ML-r²SCAN predicts that RbMgScS₃ (space group No. 63) has a r2SCAN gap without SOC of 2.69 eV.